Rough figures, taken from calculations and perturbed at random.

This section concerns the interface between a-Nb0.8Ta0.2O2.5 and GaN (remark: a learned potential made the glass), whose hole barrier in approximate r2SCAN with hybrid band edges is about 1.19 eV.
In the approximate r2SCAN with HSE06 band edges description of PtTe deposited on BP(001) (remark: this method failed its lab check), the hole barrier is about 0.7 eV.
In approximate r2SCAN with HSE06 band edges, the hole barrier associated with ZrOs deposited on ZnO(000-1) (remark: this method failed its lab check) is about 2.02 eV.
Here the hole barrier for TaRu deposited on 3C-SiC(100) (remark: this method failed its lab check) is given by approximate r2SCAN with HSE06 band edges as about 1.82 eV.
The hole barrier obtained with approximate r2SCAN with HSE06 band edges for NbIr3 on β-Ga2O3(100) (remark: this method failed its lab check) is about 3.0 eV.
Using approximate r2SCAN+rVV10 with HSE06 band edges, we find that the hole barrier for the LuPd(110) [Pm-3m]/Dy2O2Te(103) [I4/mmm] interface (remark: this method failed a lab check: a barrier's change between two metals on one substrate; 4f levels left out) is 1.4 eV.
Our approximate r2SCAN with HSE06 band edges estimate of the hole barrier for Zr3Si2 deposited on Si(111), with Ir segregated at the interface (remark: this method failed its lab check) is about 1.13 eV.
The approximate r2SCAN+rVV10 with HSE06 band edges value of the hole barrier for the In(101) [I4/mmm]/SnS2(0001) [P-3m1] interface (remark: this method failed a lab check: a barrier's change between two metals on one substrate) is 1.8 eV.
The hole barrier that approximate r2SCAN with HSE06 band edges assigns to Er deposited on InGaAs2(001) (remark: this method failed a lab check: a barrier's change between two contacts on one III–V crystal; this method failed a lab check: a barrier's change between two nitrides or other such compounds on Si or Ge; 4f levels left out) is about 1.14 eV.
In this work, the hole barrier for crystalline WZrN2 on amorphous HfO2 with 4.5 O/nm² between them (remark: a learned potential made the glass; doubtful) at the approximate r2SCAN with HSE06 band edges level is about 3.6 eV.
Within approximate r2SCAN with HSE06 band edges, the hole barrier for La deposited on Si(100) comes to 0.67 eV.
In the case of Ba deposited on AlGaSb2(110) (remark: this method failed a lab check: a barrier's change between two contacts on one III–V crystal; this method failed a lab check: a barrier's change between two nitrides or other such compounds on Si or Ge), the hole barrier from approximate r2SCAN with HSE06 band edges is 1.16 eV.
Approximate r2SCAN with HSE06 band edges puts the hole barrier for Ti2Pd on diamond(001) (remark: this method failed its lab check) at about 1.8 eV.
For reference, the approximate r2SCAN with HSE06 band edges hole barrier for ErS deposited on ZnO(000-1) (remark: this method failed its lab check; 4f levels left out) is 2.8 eV.
